ML-DFT (r2SCAN) gives ScPt6Si2 [P4/mmm] a shear modulus of 71 GPa.
ML-r²SCAN+rVV10 predicts that Ba2 Ga1 S5 Ti1 [Cmc2_1] has a predicted band-gap energy of 0.64 eV.